Q: What does ML-DFT-r2SCAN give for LiSbAl₂O₆ (space group Cc, no. 9)?
A: The maximum longitudinal piezoelectric voltage coefficient g_33* is 23 mV m/N.

Q: What does ML-r²SCAN+rVV10 and r²SCAN give for HfAl3Te2Se5I (space group P1)?
A: The maximum longitudinal piezoelectric voltage coefficient g_33* is 102 mV m/N.

Task: estimate the ML-DFT-r2SCAN result for Mg2Al4Ga2N2O7 (space group P3m1).
Answer: maximum longitudinal piezoelectric voltage coefficient g_33* 24 mV m/N

Task: estimate the ML-DFT-r2SCAN result for K₂ThF₆ (space group P321, no. 150).
Answer: maximum longitudinal piezoelectric voltage coefficient g_33* 96 mV m/N

Q: What does ML-r²SCAN+rVV10 and r²SCAN give for IrSF (space group P3m1, no. 156)?
A: The maximum longitudinal piezoelectric voltage coefficient g_33* is 61 mV m/N.

Q: What does ML-r²SCAN+U and HSE06 give for BaCa3Mn2O8 (space group P4mm)?
A: The maximum longitudinal piezoelectric voltage coefficient g_33* is 16 mV m/N.

Task: estimate the ML-DFT-r2SCAN result for Ca₁₆SnGeN₈ (space group F-43m, no. 216).
Answer: maximum longitudinal piezoelectric voltage coefficient g_33* 40 mV m/N

Task: estimate the ML-r²SCAN+rVV10 and r²SCAN result for Nb₂Ag₆Se₄I₃Cl (space group R3m, no. 160).
Answer: maximum longitudinal piezoelectric voltage coefficient g_33* 109 mV m/N

Q: What does ML-DFT-r2SCAN give for TaRhGe (space group F-43m, no. 216)?
A: The maximum longitudinal piezoelectric voltage coefficient g_33* is 4 mV m/N.

Task: estimate the ML-r²SCAN+rVV10 and r²SCAN result for ScAl₄Sb₅ (space group Imm2, no. 44).
Answer: maximum longitudinal piezoelectric voltage coefficient g_33* 18 mV m/N

Task: estimate the ML-DFT-r2SCAN result for Tm₂Ge₂SbO₉ (space group Pna2₁, no. 33).
Answer: maximum longitudinal piezoelectric voltage coefficient g_33* 14 mV m/N

Q: What does ML-DFT-r2SCAN give for half-Heusler TaRhSn?
A: The maximum longitudinal piezoelectric voltage coefficient g_33* is 21 mV m/N.

Q: What does ML-DFT-r2SCAN give for Sr₂ThSi₈O₂₀ (space group I422, no. 97)?
A: The maximum longitudinal piezoelectric voltage coefficient g_33* is 5 mV m/N.

Task: estimate the ML-r²SCAN+U and HSE06 result for ZnFeVO5 (space group Pnn2).
Answer: maximum longitudinal piezoelectric voltage coefficient g_33* 40 mV m/N

Q: What does ML-DFT-r2SCAN give for Cu₂CdSnSbP₃ (space group Cm, no. 8)?
A: The maximum longitudinal piezoelectric voltage coefficient g_33* is 14 mV m/N.

Task: estimate the ML-DFT-r2SCAN result for Sr2CoTiSi2O9F (space group P1).
Answer: maximum longitudinal piezoelectric voltage coefficient g_33* 44 mV m/N